crystal	space group	theory	remark	highest-frequency Γ mode without LO–TO splitting [cm-1]
LiZrO10N3	P2_1, No. 4	ML-r²SCAN+rVV10	without LO-TO splitting	1643
Eu2Cu3F12	P-1	ML-PBEsol+U	without LO-TO splitting	532
Ti3Tl8VO12	Cm	ML-r²SCAN+U	without LO-TO splitting	842
Ca2MnTl2NiO12	P1	ML-r²SCAN+U	without LO-TO splitting	849
LaLuO3	Pnma	ML-r²SCAN	without LO-TO splitting	637
KSrBO3	P1	ML-r²SCAN	without LO-TO splitting	1292
Rh4CrSr3O12	Pbca, No. 61	ML-r²SCANh	without LO-TO splitting	732
ZnRa2Si2S7	C2/c, No. 15	ML-r²SCAN+rVV10	without LO-TO splitting	584
ordered Na1.5Li1.5CuTe2	Ibam, No. 72	ML-r²SCAN	without LO-TO splitting	343
NbZrCrO6	P4_2nm, No. 102	ML-r²SCAN+U	without LO-TO splitting	816
Ta2Mg4O9	P-3c1, No. 165	ML-r²SCANh	without LO-TO splitting	825
VSr2SbO6	C2/m, No. 12	ML-r²SCAN+U	without LO-TO splitting	770
VReHgO7	P63mc	ML-PBE0	without LO-TO splitting	1072
OsMg2Na2H8	Pbam, No. 55	ML-r²SCAN	without LO-TO splitting	2026
Al2PrAs3O12	Cmce, No. 64	ML-r²SCAN	without LO-TO splitting	976
RuC3O3Br2	C2/m, No. 12	ML-r²SCAN	without LO-TO splitting	2034
Cu2LiSi	Fm-3m, No. 225	ML-r²SCAN	without LO-TO splitting	407
Ni2Mg2GeO8	P2_1/c, No. 14	ML-r²SCAN	without LO-TO splitting	753
Ca2Fe2O5	R-3m	ML-r²SCAN+U	without LO-TO splitting	707
NZP-type CaHf4P6O24	-	ML-r²SCAN	without LO-TO splitting	1242
GaY4SbS9	Pca2_1, No. 29	ML-r²SCAN	without LO-TO splitting	386
NdPO3	Pnn2, No. 34	ML-r²SCAN+D4	without LO-TO splitting	962
HfSnSO3	Cmmm	ML-r²SCAN+U	without LO-TO splitting	744
VScY2O6	R3, No. 146	ML-r²SCAN+U	without LO-TO splitting	659
FeLa3SiS7	P-1, No. 2	ML-r²SCAN	without LO-TO splitting	539
LiSr3CN2	P4mm, No. 99	ML-r²SCAN	without LO-TO splitting	1913
Bi2O5P	C2/c, No. 15	ML-r²SCAN+U	without LO-TO splitting	1057
PdEuSeF	P4/nmm, No. 129	ML-r²SCAN	without LO-TO splitting	290
C9H7NO4Cu	C2/c	ML-r²SCAN+rVV10	without LO-TO splitting	3394
Ca4AsCl5	Cmmm, No. 65	ML-r²SCANh	without LO-TO splitting	279
NdKSe2	R-3m, No. 166	ML-r²SCANh	without LO-TO splitting	179
MnCuAsO6	P-31c, No. 163	ML-r²SCAN+U	without LO-TO splitting	686